Estimates, from a fitted model

# ML-estimated electron affinity [eV]; ML-estimated E_g [eV]; ML-estimated formation enthalpy per atom [eV/atom]
CdCsC<sub>6</sub>Au<sub>3</sub>N<sub>6</sub> | 3.01, 3.79, 0.23